| compound | space group | system | functional | remark | E$_{form}$ (E$_{F}$ at midgap) [eV] |
|---|---|---|---|---|---|
| ZnBeSe2 | I-42d | F on Se's site, in the growth that favours it most | ML-r2SCAN with HSE06 band edges | further charges may be stable | 2.15 |
| triclinic K$_{2}$Au$_{2}$SnS$_{4}$ | P-1 | Tc incorporated on the Sn sublattice, at the allowed chemical potentials that minimize its formation energy | ML-r2SCAN+rVV10 with HSE06 band edges | further charges may be stable | 1.18 |